Compound & Symmetry & System & Theory & Remark & Result \\
\hline
SrZrO$_3$/Sr$_{0.5}$Pb$_{0.5}$SnO$_3$ on a (001) SrZrO$_3$ substrate & - & - & an ML model of a dielectric-dependent hybrid + SOC & this method failed a lab check & conduction-band offset (Sr$_{0.5}$Pb$_{0.5}$SnO$_3$ minus SrZrO$_3$) -1.87 eV \\
intermetallic Mg$_6$AlPb & P2/m & - & ML-r2SCAN & - & E$_{form}$ 0.01 eV/atom \\
Ac$_2$S$_3$ (actinium sesquisulfide) & R$\bar{3}$c & - & ML-r2SCAN & - & direction-averaged phonon thermal conductivity of the isotopically pure crystal at 300 K from the Boltzmann transport equation with r2SCAN 3.6 W/m-K \\
C6 Cl2 K4 N2 Ni1 O1 & P2/c & - & ML-HSE06 & - & high-frequency relative permittivity 2.72 \\
InSe (indium(II) selenide) & P6$_3$/mmc & substitutional Sn impurity at the In site & an ML model of the study of a defect (r2SCAN+rVV10, against HSE06's band edges) & further charges may be stable & formation energy of the defect with the Fermi level at mid-gap, under growth conditions that favour it 0.51 eV \\
tungsten technetium germanide (W$_2$Tc$_5$Ge$_2$) & I4mm & - & ML-r2SCAN & - & plasma frequency 4.03 eV \\
amorphous Si$_{0.71}$Ta$_{0.19}$Ti$_{0.1}$O$_{1.37}$N$_{0.48}$ & - & - & ML-r2SCAN & a learned potential made the glass & formation energy per atom -2.36 eV/atom \\
Sn3AsN & C2/m & (100) surface & ML-r2SCAN & - & surface energy 0.23 J/m² \\
intermetallic YNi$_5$ & P6/mmm & (10$\bar{1}$0) facet & ML-r2SCAN & - & adsorption energy of NH$_3$ calculated with the r²SCAN functional -1.05 eV \\
Ce3(BO3)S3 & P-1 & - & ML-r2SCAN & - & estimated E$_g$ 0.24 eV \\
intermetallic TaNiCu & P$\bar{6}$m2 & - & ML-r2SCAN & - & estimated E$_g$ 0.00 eV \\
zinc iridium sulfide (ZnIr$_2$S$_4$) & Fd$\bar{3}$m & (111) facet, from the bulk band edges & ML-r2SCAN+rVV10 & - & IP 5.00 eV \\
CaTe2O5 & P42/nbc & - & ML-r2SCAN & - & ion-clamped dielectric constant (r²SCAN) 3.77 \\
ScNi2 on AlGaSb2(001) & - & - & ML-r2SCAN with HSE06 band edges & this method failed a lab check & E$_c$ − E$_F$ at the interface 0.32 eV \\
ML MoSe$_2$ covered by a-Ta$_{0.7}$Hf$_{0.3}$O$_{2.35}$ & - & - & ML-r2SCAN with hybrid band edges & a learned potential made the glass; this method failed a lab check & electron tunneling barrier 0.93 eV \\
barium zinc arsenide (BaZn$_2$As$_2$) & Pnma & substitutional K impurity at the Ba site & ML-r2SCAN with HSE06 band edges & further charges may be stable & transition level ε(0/-) measured from the VBM 0.03 eV \\
intermetallic SrYV$_7$Sn$_9$ & P3 & - & ML-r2SCAN & - & G 52 GPa \\
Pd(111) on CoSi(110) & - & - & ML-r2SCAN+rVV10 & this method failed a lab check & ideal work of separation (W$_{sep}$) 3.85 J/m² \\
H4 O13 Se2 Ta2 & I4$_1$22 & (100) facet & ML-r2SCAN+D4 & - & IP 8.05 eV \\
Ac1 Al1 Ca1 O6 Ti1 & C2 & (11$\bar{1}$) facet & ML-r2SCAN & - & IP 5.74 eV \\
amorphous HfO$_2$-ZrO$_2$-Al$_2$O$_3$-SiO$_2$ (24.3 mol% ZrO$_2$, 10.5 mol% Al$_2$O$_3$ and 9.9 mol% SiO$_2$, balance HfO$_2$) & - & - & ML-r2SCAN+rVV10 & a learned potential made the glass & mass density ρ$_m$ 6.98 g/cc \\
Ga1 Hg1 Sb1 Te1 & R3m & (11$\bar{2}$0) facet & an ML model of the study of adsorption in HSE06+D4 (starting from r2SCAN+rVV10's structures) & - & O adsorption energy (HSE06+D4) 0.91 eV \\
AlAs$_{0.6875}$P$_{0.3125}$/In$_{0.3125}$Al$_{0.0625}$Ga$_{0.625}$As$_{0.8125}$P$_{0.1875}$ on a (001) InP substrate & - & - & ML-HSE06 + SOC & this method failed a lab check & valence-band offset (AlAs$_{0.6875}$P$_{0.3125}$ minus In$_{0.3125}$Al$_{0.0625}$Ga$_{0.625}$As$_{0.8125}$P$_{0.1875}$) -0.44 eV \\
amorphous GeO$_{0.96}$N$_{0.69}$ & - & - & ML-r2SCAN+rVV10 & a learned potential made the glass & mass density ρ$_m$ 4.43 g/cc \\